Surrogate-model predictions

* TaRu (111)/Ni₃Sn₄ (100): ML-predicted r²SCAN+rVV10 work of separation 3.95 J/m²
* Pd₃S (001)/HoHg (110): ML-predicted r²SCAN+rVV10 work of separation 3.37 J/m²
* CaCO₃ (101̄4) with a Pd (001) overlayer: ML-predicted r²SCAN+rVV10 (remark: this method failed a lab check: a work of adhesion's change between two substrates) work of separation 0.77 J/m²
* Ba₂Nb₅O₉ (001)/Ag (100): ML-predicted r²SCAN+rVV10 work of separation 1.2 J/m²
* Fm-3m Ar(100) on I4/mmm Ba2SnO4(001): ML-predicted r²SCAN+rVV10 work of separation 0.12 J/m²
* ZrS (001)/Sc₂O₂S (0001): ML-predicted r²SCAN+rVV10 (remark: this method failed a lab check: work of separation) work of separation 0.5 J/m²
* LiAlO₂ (100) with an In (101) overlayer: ML-predicted r²SCAN+rVV10 (remark: this method failed a lab check: a work of adhesion's change between two substrates) work of separation 0.36 J/m²
* V (100)/RuB₂ (001): ML-predicted r²SCAN+rVV10 work of separation 5.48 J/m²
* SrPd₂ (111)/AlTi₄N₃ (0001): ML-predicted r²SCAN+rVV10 work of separation 2.62 J/m²
* TiTe₂ (0001)/ScPt (110): ML-predicted r²SCAN+rVV10 work of separation 1.38 J/m²
* Ga₂AsP (112) [zincblende (110)]/LaGaO₃ (001): ML-predicted r²SCAN+rVV10 work of separation 1.52 J/m²
* TiAl (001)/Ti₃Al (0001): ML-predicted r²SCAN+rVV10 work of separation 4.27 J/m²